compound	symmetry	theory	remark	estimated band gap [eV]
Er2AlWN5	Ima2	ML-DFT-r2SCAN	4f levels left out	1.40
orthorhombic ZnAuSc	Pnma, #62	ML-DFT-r2SCAN	-	0.00